# Neural-network predictions for known or invented materials (not simulated directly)

Calculations on a Cmc2₁ MoP₂(010)/F4̄3m AlAs(110) stack with ML-r2SCAN+rVV10 with HSE06 band edges (remark: this method failed a lab check) yield a Schottky barrier height for electrons of 0.86 eV.
Calculations on a P6/mmm ZrB₂(101̄1)/C2/c Ta₂O₅(100) stack with ML-r2SCAN+rVV10 with HSE06 band edges (remark: this method failed a lab check) yield a Schottky barrier height for electrons of 0.70 eV.
Calculations on a P6₃/mmc Zr(101̄0)/R3̄m B(112̄0) stack with ML-r2SCAN+rVV10 with HSE06 band edges (remark: this method failed a lab check) yield a Schottky barrier height for electrons of 1.43 eV.
Calculations on a P6₂22 NbSi₂(0001)/P2₁ AsS₂(100) stack with ML-r2SCAN+rVV10 with HSE06 band edges (remark: this method failed a lab check) yield a Schottky barrier height for electrons of 1.01 eV.
Calculations on an Im3̄m Nb(100)/Fm3̄m CaSe(100) stack, lattice match 2 with ML-r2SCAN+rVV10 with HSE06 band edges (remark: this method failed a lab check) yield a Schottky barrier height for electrons of 0.29 eV.
Calculations on a Fm3̄m Rh(111)/Ia3̄ Y₂O₃(110) stack with ML-r2SCAN+rVV10 with HSE06 band edges (remark: this method failed a lab check) yield a Schottky barrier height for electrons of 2.51 eV.
With ML-r2SCAN+rVV10 with HSE06 band edges, we obtain for a Pm3̄m TmAu(110)/Pnma GeS(001) stack (remark: this method failed a lab check; 4f levels left out) a Schottky barrier height for electrons of 0.93 eV.
Calculations on Im-3m Nb(110) on I4/mmm Rb2CaH4(001) with ML-r2SCAN+rVV10 with HSE06 band edges (remark: this method failed a lab check) yield a Schottky barrier height for electrons of 0.59 eV.
With ML-r2SCAN+rVV10 with HSE06 band edges, we obtain for a P4₂/mnm IrO₂(110)/Fm3̄m MgSe(100) stack (remark: this method failed a lab check) a Schottky barrier height for electrons of 1.62 eV.
Calculations on a P6/mmm VB₂(101̄2)/I4/mmm SnF₄(001) stack with ML-r2SCAN+rVV10 with HSE06 band edges (remark: this method failed a lab check) yield a Schottky barrier height for electrons of 0.05 eV.
With ML-r2SCAN+rVV10 with HSE06 band edges, we obtain for P63/m Nb3Se4(10-10) on Cmm2 V2MoO8(100) (remark: this method failed a lab check) a Schottky barrier height for electrons of 0.12 eV.
With ML-r2SCAN+rVV10 with HSE06 band edges, we obtain for a Fm3̄m Rh(111)/Fd3̄m C(110) stack (remark: this method failed a lab check) a Schottky barrier height for electrons of 4.22 eV.
With ML-r2SCAN+rVV10 with HSE06 band edges, we obtain for Pm-3m PrHg(111) on R-3m Ba3V2O8(01-15), fit 3 (remark: this method failed a lab check; 4f levels left out) a Schottky barrier height for electrons of 0.51 eV.
Calculations on a R3̄m SrSn₂As₂(0001)/Pmn2₁ AgCd₂GaS₄(010) stack with ML-r2SCAN+rVV10 with HSE06 band edges (remark: this method failed a lab check) yield a Schottky barrier height for electrons of 0.44 eV.
With ML-r2SCAN+rVV10 with HSE06 band edges, we obtain for a Fm3̄m AcH₂(111)/P3̄m1 SrMg₂As₂(0001) stack (remark: this method failed a lab check) a Schottky barrier height for electrons of 0.32 eV.
Calculations on Fm-3m LaS(100) on P42/mnm SnO2(100) with ML-r2SCAN+rVV10 with HSE06 band edges (remark: this method failed a lab check) yield a Schottky barrier height for electrons of -0.61 eV.
With ML-r2SCAN+rVV10 with HSE06 band edges, we obtain for P6322 Ni3N(10-11) on Pnnm OsP2(010) (remark: this method failed a lab check) a Schottky barrier height for electrons of 0.19 eV.
With ML-r2SCAN+rVV10 with HSE06 band edges, we obtain for a P4/mmm MnPd(110)/R3̄ ZnSnF₆(011̄2) stack (remark: this method failed a lab check) a Schottky barrier height for electrons of 0.67 eV.
Calculations on a P6₃/mcm Ta₅N₆(0001)/F4̄3m GaN(110) stack with ML-r2SCAN+rVV10 with HSE06 band edges (remark: this method failed a lab check) yield a Schottky barrier height for electrons of 0.58 eV.
Calculations on a C2/m Ta₂Te₃(201̄)/P4₂/mnm MgF₂(110) stack with ML-r2SCAN+rVV10 with HSE06 band edges (remark: this method failed a lab check) yield a Schottky barrier height for electrons of 3.09 eV.
With ML-r2SCAN+rVV10 with HSE06 band edges, we obtain for a P6₃/mmc Ru₂B₃(101̄0)/P6₃/mmc BN(0001) stack (remark: this method failed a lab check) a Schottky barrier height for electrons of 3.25 eV.
With ML-r2SCAN+rVV10 with HSE06 band edges, we obtain for Cmcm Pd3Te2(010) on Fd-3m CoAl2O4(100) (remark: this method failed a lab check) a Schottky barrier height for electrons of 2.84 eV.
With ML-r2SCAN+rVV10 with HSE06 band edges, we obtain for a P6₃/mmc Cr₂AlC(0001)/Fm3̄m NaCl(100) stack (remark: this method failed a lab check) a Schottky barrier height for electrons of 1.46 eV.
With ML-r2SCAN+rVV10 with HSE06 band edges, we obtain for Cmce Ga(111) on Fm-3m PbSe(100) (remark: this method failed a lab check) a Schottky barrier height for electrons of -0.26 eV.
Calculations on I4/mcm CuAl2(110) on I-42d CdGeAs2(101) with ML-r2SCAN+rVV10 with HSE06 band edges (remark: this method failed a lab check) yield a Schottky barrier height for electrons of 0.14 eV.
With ML-r2SCAN+rVV10 with HSE06 band edges, we obtain for a Pnnm NiSb₂(110)/Fm3̄m CdF₂(110) stack (remark: this method failed a lab check) a Schottky barrier height for electrons of 0.61 eV.
Calculations on a P6₃/mmc La(0001)/Pmn2₁ AgCu₂PS₄(110) stack, lattice match 4 with ML-r2SCAN+rVV10 with HSE06 band edges (remark: this method failed a lab check) yield a Schottky barrier height for electrons of 1.24 eV.
Calculations on a P3̄1c Ti₃O(101̄0)/P2₁/c La₂SiO₅(010) stack, lattice match 2 with ML-r2SCAN+rVV10 with HSE06 band edges (remark: this method failed a lab check) yield a Schottky barrier height for electrons of 1.40 eV.
Calculations on an I4/mmm Mn₂Au(001)/I4̄2d CuBSe₂(110) stack with ML-r2SCAN+rVV10 with HSE06 band edges (remark: this method failed a lab check) yield a Schottky barrier height for electrons of 1.40 eV.
Calculations on a Fm3̄m Ag(100)/I4̄3d Sc₄C₃(110) stack with ML-r2SCAN+rVV10 with HSE06 band edges (remark: this method failed a lab check) yield a Schottky barrier height for electrons of 0.96 eV.
Calculations on Pm-3m HoRh(110) on F-43m ZnS(110) with ML-r2SCAN+rVV10 with HSE06 band edges (remark: this method failed a lab check; 4f levels left out) yield a Schottky barrier height for electrons of 1.00 eV.
With ML-r2SCAN+rVV10 with HSE06 band edges, we obtain for a P6₃/mmc Ti(101̄1)/Pmmm KAuO₂(001) stack, lattice match 4 (remark: this method failed a lab check) a Schottky barrier height for electrons of 2.01 eV.